According to an ML model of a dielectric-dependent hybrid with spin–orbit coupling, the β-Ga₁.₇₅In₀.₂₅O₃/β-Ga₁.₂₅Al₀.₇₅O₃ heterojunction on a (010) β-In₀.₂₅Ga₁.₇₅O₃ substrate (remark: this method failed a lab check) has an electron barrier from the first layer into the second of 0.91 eV.

At the ML model of a dielectric-dependent hybrid with spin–orbit coupling level, the β-Al₁.₂₅In₀.₅Ga₀.₂₅O₃/β-Al₀.₅In₀.₂₅Ga₁.₂₅O₃ heterojunction on a (001) β-Ga₂O₃ substrate (remark: this method failed a lab check) shows an electron barrier from the first layer into the second of -0.24 eV.